Properties predicted by machine learning

According to ML-r²SCAN, CrNiRh (Imm2) has a lowest plasmon frequency of 10 eV. At the ML-r²SCAN level, LuLa2 intermetallic (P6_3/mmc, #194) shows a lowest plasmon frequency of 10 eV. At the ML-r²SCAN level, TiNi6In (P4/mmm) shows a lowest plasmon frequency of 13 eV. According to ML-r²SCAN, CdFeBN (P4/nmm, #129) has a lowest plasmon frequency of 12 eV. According to ML-r²SCAN, Ti6CoIr (Pm-3) has a lowest plasmon frequency of 14 eV. According to ML-r²SCAN, CaNiGaAl (R3m) has a lowest plasmon frequency of 13 eV. According to ML-r²SCAN, Zr7Cr3Ga5Bi2Sb3 (P-62m, #189) has a lowest plasmon frequency of 17 eV. At the ML-r2SCAN+rVV10 level, Y4TiSb5 (I4/m) shows a lowest plasmon frequency of 16 eV. According to ML-r²SCAN, Ba5Zr4Al (P4/mmm) has a lowest plasmon frequency of 9 eV. According to ML-r²SCAN, Pr3GaPt3Pb2 intermetallic (Cm, #8) has a lowest plasmon frequency of 13 eV. According to ML-r²SCAN, LiCu (Pm-3m) has a lowest plasmon frequency of 8 eV. At the ML-r²SCAN level, ScPdIn4 intermetallic (F-43m, #216) shows a lowest plasmon frequency of 12 eV.